Machine-learning estimates (not first-principles results).

## NbSe2H2 (C2/m)
ML-G0W0 with spin-orbit coupling results
estimated energy gap: 1.52 eV

## orthorhombic ordered Ba0.5Sr0.5MgCoH7 (No. 62)
ML-HSE06 results
estimated energy gap: 3.98 eV